Predictions of a model fitted to DFT for possibly hypothetical materials (not calculations)

According to ML-DFT (r2SCAN), Ti3Pt on diamond(001) has an interfacial energy of 2.87 J m⁻². According to ML-DFT (r2SCAN), Pt3Zn on ZnO(10-10) has an interfacial energy of 1.33 J m⁻². At the ML-DFT (r2SCAN) level, Ga on c-BN(001) shows an interfacial energy of 4.28 J m⁻². At the ML-DFT (r2SCAN) level, the FeCo2Si/AlAs (110) contact shows an interfacial energy of 2.33 J m⁻². At the ML-DFT (r2SCAN) level, Pd2Ga on Ge(001) shows an interfacial energy of 0.67 J m⁻². According to ML-DFT (r2SCAN), the CuGa2/Si (100) contact has an interfacial energy of 0.85 J m⁻². According to ML-DFT (r2SCAN), the Pd2As/CdTe (110) contact has an interfacial energy of 0.55 J m⁻². At the ML-DFT (r2SCAN) level, the TiZn2/Si (111) contact shows an interfacial energy of 0.50 J m⁻².